ML estimates for real and hypothetical materials (not first-principles results)

## amorphous yttrium titanium silicon oxide (Y₀.₄Ti₀.₃₁Si₀.₂₉O₁.₈)
an ML model of a learned potential results
density: 4.15 g/cm³

## amorphous SiLaYON (20.4 at.% Si, 13.1 at.% La, 5 at.% Y, 48.6 at.% O and 12.9 at.% N)
an ML model of a learned potential results
density: 4.47 g/cm³

## amorphous aluminum yttrium silicon tantalum oxide (Al₀.₄₈Y₀.₃₂Si₀.₁₂Ta₀.₀₈O₁.₆₄)
an ML model of a learned potential results
density: 4.20 g/cm³

## amorphous As13Ge15Te43S29
an ML model of a learned potential results
density: 4.39 g/cm³

## amorphous Sb20Ga10Si51Se19
an ML model of a learned potential results
density: 4.34 g/cm³

## amorphous Tc50Sc50 oxide
an ML model of a learned potential results
density: 4.11 g/cm³

## amorphous Si96Sr4 oxynitride with 13% N
an ML model of a learned potential results
density: 2.44 g/cm³

## amorphous S-Sb-Te (14 at.% Sb and 13 at.% Te, balance S)
an ML model of a learned potential results
density: 3.37 g/cm³